Throughout this document, values are a machine-learned model's estimates of what the named functional would produce, not calculations or measurements. Some random noise has been added.

If you need the pair binding energy (neutral pair from neutral constituents, isolated defects minus complex) for a vacancy of Ga next to Cl on N's site in wurtzite GaN (P63mc), ML-estimated DFT-HSE06 gives about 5.7 eV.
The ML-estimated DFT-HSE06 data give the association energy (neutral defects, isolated defects minus complex) for a Mo dopant on a Ga site next to an interstitial Mo atom (Mo_Ga–Moᵢ) in zincblende gallium antimonide (F4̄3m) as about 1.9 eV.
For Br on Se's site next to interstitial Sc in 2H-WSe2 (P63/mmc), ML-estimated DFT-HSE06 gives the binding energy E$_b$ for neutral defects (isolated defects minus complex) as -0.29 eV.
We report the ML-estimated DFT-HSE06 pairing energy (neutral pair from neutral constituents, energy cost of separating the pair) for Pd on Al's site next to interstitial vanadium in α-Al2O3 (R-3c) as 3.35 eV.
Next is the Li_i–Be_Al complex in wurtzite aluminium nitride, where ML-estimated DFT-HSE06 puts the pairing energy (positive = bound) for neutral pair from neutral constituents at about 5.0 eV.
For a S-for-O substitution next to Cu in an interstitial position in sinoite (disilicon dinitride oxide), the complex binding energy (neutral defects, positive if bound) at the ML-estimated DFT-HSE06 level of theory is 0.4 eV.
ML-estimated DFT-HSE06 predicts the pair binding energy for ML WS2 containing Sr substituting for W and the Al adatom as nearest neighbours (remark: all defects neutral) to be 2.47 eV.
Note that the ML-estimated DFT-HSE06 binding energy (positive if they attract) (between neutral defects) for interstitial Mo next to interstitial Zr in cubic BAs (F-43m) is 1.6 eV.
We consider F on As's site next to interstitial F in zinc-blende GaAs (F-43m), for which the ML-estimated DFT-HSE06 E_bind (isolated defects minus complex) for neutral pair from neutral constituents is 2.94 eV.
The ML-estimated DFT-HSE06 result for the E_bind (positive means attraction) for neutral pair from neutral constituents of N on O's site next to Na on Hf's site in HfO2 (Pca21) is about 1.6 eV.
With the ML-estimated DFT-HSE06 functional, the pairwise binding energy for ML WS2 with Sr at a site normally held by W sitting right next to one Al atom adsorbed on the sheet (remark: all defects neutral) works out to 2.11 eV.
